Estimated by a model fitted to DFT

ML-predicted r2SCAN+rVV10 gives the Pd₄Se(100)/Zr₃Si(100) interface an interface separation energy of 4.92 J/m^2.
ML-predicted r2SCAN+rVV10 gives the MoB₂(101̄4)/TaNi₂(112) interface an interface separation energy of 4.55 J/m^2.
ML-predicted r2SCAN+rVV10 gives the CdSnAs₂(110)/SiC(110) (F4̄3m) interface an interface separation energy of 1.77 J/m^2.
ML-predicted r2SCAN+rVV10 predicts that P21 HfZrO4(10-2) [ferroelectric hafnia (210)] on R-3c Fe2O3(01-12) has an interface separation energy of 1.85 J/m^2.
ML-predicted r2SCAN+rVV10 gives the WSi₂(001)/K₂PtS₂(001) interface (remark: this method failed a lab check: work of separation) an interface separation energy of 0.35 J/m^2.
ML-predicted r2SCAN+rVV10 predicts that the Fe₂B(001)/ZrGeO₄(001) interface (remark: this method failed a lab check: work of separation) has an interface separation energy of 2.01 J/m^2.
ML-predicted r2SCAN+rVV10 predicts that F-43m InP(111)A on P-3m1 MgI2(0001) has an interface separation energy of 0.27 J/m^2.
ML-predicted r2SCAN+rVV10 gives R-3c Ni3C(11-23) on P63/mmc Mg(0001) an interface separation energy of 2.88 J/m^2.
ML-predicted r2SCAN+rVV10 predicts that the RbLaO₂(101̄4)/Ag₂BaSnSe₄(001) interface has an interface separation energy of 0.47 J/m^2.
ML-predicted r2SCAN+rVV10 gives R-3m Bi3Se4(0001) on Fd-3m LiGa(111) an interface separation energy of 1.03 J/m^2.
ML-predicted r2SCAN+rVV10 predicts that Ce(111) on PtSi(210) (MnP structure) (remark: this method has passed no lab check, and failed one on pairs that react) has a work of interfacial separation per unit area of 3.11 J/m^2.
ML-predicted r2SCAN+rVV10 gives Sb(0001) on a CaWO₄(112) substrate (remark: this method failed a lab check: a work of adhesion's change between two substrates) a work of interfacial separation per unit area of 0.33 J/m^2.
ML-predicted r2SCAN+rVV10 predicts that the LaScO₃(001)/Sr₂ZnN₂(001) interface has an interface separation energy of 0.75 J/m^2.
ML-predicted r2SCAN+rVV10 predicts that the orthorhombic CsPbBr₃(010)/Au₂O₃(110) interface has an interface separation energy of 1.25 J/m^2.
ML-predicted r2SCAN+rVV10 gives the LaOCl(001)/InSb(100) interface an interface separation energy of 0.22 J/m^2.
ML-predicted r2SCAN+rVV10 predicts that the Cu₂MgSiSe₄(010)/ZnGeN₂(100) interface has an interface separation energy of 0.93 J/m^2.
ML-predicted r2SCAN+rVV10 gives Fm-3m Na2Se(110) on I4/mmm Ba2HfS4(001) an interface separation energy of 0.4 J/m^2.
ML-predicted r2SCAN+rVV10 gives the TaAs₂(201̄)/MoP(0001) interface an interface separation energy of 4.17 J/m^2.
ML-predicted r2SCAN+rVV10 gives the Tc(101̄0)/MgB₄(101) interface (remark: this method failed a lab check: work of separation) an interface separation energy of 3.21 J/m^2.
ML-predicted r2SCAN+rVV10 gives the Pt(110)/Tl₂PtCl₆(110) interface (remark: this method failed a lab check: work of separation) an interface separation energy of 1.05 J/m^2.
ML-predicted r2SCAN+rVV10 gives the Mo(100)/V₅Si₃(100) interface an interface separation energy of 5.08 J/m^2.
ML-predicted r2SCAN+rVV10 gives I4/mmm In(101) on P3121 AlPO4(0001) (remark: this method failed a lab check: work of separation) an interface separation energy of 0.95 J/m^2.
ML-predicted r2SCAN+rVV10 gives P42/mnm TaO2(100) on P-3m1 Ag2F(10-10) an interface separation energy of 1.52 J/m^2.
ML-predicted r2SCAN+rVV10 predicts that the InTe(100)/HoTl(110) interface has an interface separation energy of 1.32 J/m^2.